Machine-learning estimates for materials that may not exist (not calculations).

With ML-r2SCAN meta-GGA, we obtain for AlNO2Zn2 [No. 11] a r2SCAN-calculated ε_inf of 4.00.
With ML-r2SCAN meta-GGA, we obtain for HgMoAsSSe2 [P3m1] a r2SCAN-calculated ε_inf of 12.4.
With ML-HSE06 hybrid DFT, we obtain for Co2InO6Sn [No. 146] a high-frequency dielectric constant ε∞ of 4.67.
Calculations on AgCaGaSe3 [No. 146] with ML-r2SCAN meta-GGA yield a r2SCAN-calculated ε_inf of 6.24.
With ML-r2SCAN meta-GGA, we obtain for Ti2PtO6 [P-31m] a high-frequency dielectric constant ε∞ of 8.4.
With ML-HSE06 hybrid DFT, we obtain for Br5Cs3Zn [No. 140] a high-frequency dielectric constant ε∞ of 2.83.
With ML-HSE06 hybrid DFT, we obtain for vanadium(III) oxyfluoride [No. 31] a high-frequency dielectric constant ε∞ of 4.43.
With ML-HSE06 hybrid DFT, we obtain for Ag2F7RhZn [No. 74] a high-frequency dielectric constant ε∞ of 2.74.
Calculations on Bi2IO4Tb [No. 123] with ML-HSE06 hybrid DFT yield a high-frequency dielectric constant ε∞ of 5.72.
With ML-r2SCAN meta-GGA, we obtain for Cd3LiNaO4 [No. 12] a r2SCAN-calculated ε_inf of 4.64.
Calculations on Cu2Gd2LaO10SrV [No. 2] with ML-HSE06, on the structure from r2SCAN+U yield a high-frequency dielectric constant ε∞ of 4.78.
With ML-r2SCAN+U, we obtain for Rb5Cu3Ti3SiO12 [P-1] a high-frequency dielectric constant ε∞ of 3.19.
Calculations on CuO3Pd [No. 63] with ML-r2SCAN meta-GGA yield a r2SCAN-calculated ε_inf of 12.1.
With ML-HSE06, on the structure from r2SCAN, we obtain for FO27Rb5V10 [No. 6] an optical dielectric constant ε∞ calculated with HSE06 of 3.45.
With ML-r2SCAN and r2SCAN+rVV10, we obtain for Sr3GeO [Imma] a high-frequency dielectric constant ε∞ of 12.4.
Calculations on ZnWO4 [P2/c] with ML-r2SCANh yield a high-frequency dielectric constant ε∞ of 4.60.
Calculations on Y5InSbO11 [C2/c] with ML-HSE06 hybrid DFT yield a high-frequency dielectric constant ε∞ of 4.06.
With ML-r2SCAN and r2SCAN+rVV10, we obtain for Mg3Ga8Hg6Te11Se6 [Pm] a high-frequency dielectric constant ε∞ of 8.9.
Calculations on CCl2NOP [No. 14] with ML-HSE06 hybrid DFT yield a high-frequency dielectric constant ε∞ of 2.66.
With ML-r2SCAN meta-GGA, we obtain for RbAlAs2O7 [P-1] a high-frequency dielectric constant ε∞ of 2.81.
Calculations on MgTiMoO6 [P42nm] with ML-HSE06 hybrid DFT yield a high-frequency dielectric constant ε∞ of 5.45.
With ML-r2SCAN meta-GGA, we obtain for GdHfNO2 [No. 62] a r2SCAN-calculated ε_inf of 5.91.
Calculations on CaN2O4SrTa2 [No. 4] with ML-HSE06 hybrid DFT yield a high-frequency dielectric constant ε∞ of 5.55.
Calculations on NaScTi2O6 [P-1] with ML-r2SCAN meta-GGA yield a high-frequency dielectric constant ε∞ of 3.99.